Calculated results with some random noise added

We ran approximate HSE06 on the C_O-V_O complex in Hf0.5Zr0.5O2 in hafnia's polar orthorhombic form, with Hf and Zr in alternate (001) planes (remark: the host may rearrange around C_O–v_O(+6); C_O–v_O(+6) may not be converged) and found that its location of ε(+6/+3) above the valence band edge is 2.63 eV.

When a single Cl atom replacing O adjacent to the N_O substitutional defect in corundum (Al2O3) is calculated with approximate HSE06, the thermodynamic +2/+1 level above the valence band is 1.49 eV.